Crystal  Symmetry  Case  Theory  Remark  Result
GdYH₂Br₄  P-6m2  -  ML-r2SCAN+rVV10  -  average electron effective mass 18.9 m0
1L WSe₂ supported on IrTe₂  -  -  ML-r2SCAN+rVV10 with HSE06 band edges  this method failed a lab check  electron Schottky barrier 1.24 eV
NiRh₂ZnC  P4/mmm  -  ML-PBEsol  -  bulk modulus 236 GPa
Pm-3m HfRu(110) on P-4m2 AlGaAs2(100) [zincblende (110)]  -  -  ML-r2SCAN+rVV10 with HSE06 band edges  this method failed a lab check  electron Schottky barrier 0.63 eV
BaLaAgSe3  Cmcm  -  ML-DD-r2SCANH with spin-orbit coupling  -  predicted Eg 2.59 eV
β-tungsten  -  dilute-limit Zn incorporation  ML-r2SCAN  -  enthalpy of dissolution of the solute from its elemental form 0.99 eV
amorphous As₃₉Te₃₀Se₁₆Ge₁₅  -  -  an ML model of a learned potential  -  density 4.84 g/cm³
AgMo₈O₁₂(AsO₄)₈  P-1  -  ML-r2SCAN+U  -  ΔHf -1.61 eV/atom
Ag₃TaTe₄  P-43m  copper at an interstitial site  an ML model of the study of a defect (r2SCAN, against HSE06's band edges)  further charges may be stable  defect formation energy E_f (EF at midgap, most favorable chemical potentials) 1.18 eV
SrScGeN₃  Cc  -  ML-HSE06  -  ΔHf -1.01 eV/atom
Yb₃Ge₅ in contact with GaP (001)  -  -  ML-r2SCAN with HSE06 band edges  this method failed a lab check  electron Schottky barrier 0.82 eV
Ag (111)/ScB₂ (10−11)  -  -  ML-r2SCAN+rVV10  this method failed a lab check  work of separation 2.16 J m-2
interface of β-(Al₀.₃₇₅Ga₀.₆₂₅)₂O₃ with β-AlIn₀.₅Ga₀.₅O₃ on a (001) β-Al₀.₇₅In₀.₂₅GaO₃ substrate  -  -  an ML model of a dielectric-dependent hybrid + SOC  this method failed a lab check  conduction band discontinuity ΔEc (positive if higher in β-AlIn₀.₅Ga₀.₅O₃) -0.48 eV
amorphous Si72Y25Al3 oxynitride with 26% N  -  -  an ML model of a learned potential  -  density 3.28 g/cm³
La₃AcO₄Cl₄  Pmm2  actinium self-interstitial  ML-r2SCAN with HSE06 band edges  further charges may be stable  trap level Et − Ev (0/-1) 5.30 eV
Ir dissolved in Pd at 600 K  -  -  ML-r2SCAN  -  grain-boundary segregation free energy ΔG_seg -0.14 eV
monolayer MoS2 on ZrTe2  -  -  ML-r2SCAN+rVV10  -  Wad (unrelaxed) 0.26 J m-2
Li₅AlH₈  Cmmm  -  ML-r2SCAN  -  hole eff. mass 1.25 m0
BaTiP2S8  P-3  -  ML-r2SCAN  -  average electron effective mass 2.19 m0
SnCrO₃  C2  hydrogen at an interstitial site  an ML model of the study of a defect (r2SCAN, against HSE06's band edges)  further charges may be stable  defect formation energy E_f (EF at midgap, most favorable chemical potentials) 0.90 eV
Mg₃Ga₂Sn  Ibam  -  ML-r2SCAN  -  ΔHf -0.09 eV/atom
interface of In₀.₆₂₅Ga₀.₃₇₅As₀.₅P₀.₅ with CdS on a (001) Zn₀.₀₆₂₅Cd₀.₉₃₇₅S substrate  -  -  ML-HSE06 + SOC  this method failed a lab check  valence band discontinuity ΔEv (positive if higher in In₀.₆₂₅Ga₀.₃₇₅As₀.₅P₀.₅) 1.18 eV
Ti4Pt5Zn  P4/mmm  -  ML-r2SCAN  -  shear modulus 96 GPa
ordered Mg₀.₅Cd₂.₅PCl₃  P-3m1  -  ML-HSE06  -  predicted Eg 3.26 eV
Pt₁₆Ni₁₃(110)  I-43m  -  ML-RPBE  -  energy of hydrogen adsorption with the revised Perdew–Burke–Ernzerhof (RPBE) functional -0.43 eV
La₅Y₃Ga₂N₁₀  Pnnm  at 300 K  ML-r2SCAN  -  isotopically pure κph 2.74 W/(m·K)
Mg₀.₆Hf₀.₄O₀.₈₅N₀.₃₇/GaN interface  -  -  ML-r2SCAN with hybrid band edges  a learned potential made the glass; this method failed a lab check  conduction band discontinuity ΔEc (positive if higher in Mg₀.₆Hf₀.₄O₀.₈₅N₀.₃₇) 0.96 eV
TlZnFeS₃  Cmce  -  ML-r2SCAN and r2SCAN+rVV10  -  static k value 18.5
sorensenite (Na₄Be₂SnSi₆O₁₈·2H₂O)  -  (100) facet, from the bulk band edges  ML-r2SCAN  -  VBM depth below vacuum 7.13 eV
W₅Si₃ (110)/CdO (100), lattice match 2  -  -  ML-r2SCAN+rVV10 with HSE06 band edges  this method failed a lab check  electron Schottky barrier -1.07 eV
RbNaBeCl₄  P2₁/m  -  ML-r2SCAN+rVV10  -  average electron effective mass 0.43 m0
double perovskite strontium yttrium tantalate  -  oxygen vacancy hopping, ion charge: -2, path: the easiest  ML-r2SCAN+U on a learned potential's paths  -  diffusion barrier 0.78 eV